At the ML-PBEsol level, K9Rb3Al2O6 in Pmn21 shows a shear modulus of 4.45 GPa. According to ML-r2SCAN, Zr5Pb3 on InAlP2(001) has an interface energy of -0.59 J/m². At the ML-r2SCAN with HSE06 band edges level, Mo on the W site (Mo_W) in WIn6O12 in R-3, rhombohedral (in the growth that favours it most) (remark: further charges may be stable) shows a formation energy with Fermi level in mid gap of 0.10 eV. According to ML-r2SCAN, Ga3Pt4Bi2 in Cmce, orthorhombic has an estimated band gap of 0.00 eV. According to ML-r2SCAN+U+rVV10, the (100) face of Mn5Tl2O11 in C2/m, monoclinic has an ionization energy of 5.11 eV. At the ML-r2SCAN level, a dilute Cu impurity in metallic silver in Fm-3m, cubic shows a heat of solution from its element of 0.42 eV. At the ML-r2SCAN level, BiRh5Ti4 in P4/mmm, tetragonal shows a formation energy of -0.68 eV/atom. According to ML-r2SCAN+rVV10 with HSE06 band edges, a TaB2(0001) contact on MgO(100) (remark: this method failed a lab check) has an electron barrier of 2.92 eV. At the ML-HSE06 + spin-orbit coupling level, the AlP/Al0.5625Ga0.4375As0.8125Sb0.1875 heterojunction, coherently strained to (001)-oriented GaAs (remark: this method failed a lab check) shows a hole barrier from the first layer into the second of -0.98 eV. At the ML-HSE06 level, Pd6LaSi3 in P63mc, hexagonal shows an estimated band gap of 0.00 eV. According to ML-HSE06, Re2Cr3YBa4O16 in R3m, rhombohedral has an estimated band gap of 1.19 eV. At the ML-HSE06 level, Y2Ac2P3H3O12 in Cm, monoclinic shows an estimated band gap of 6.60 eV.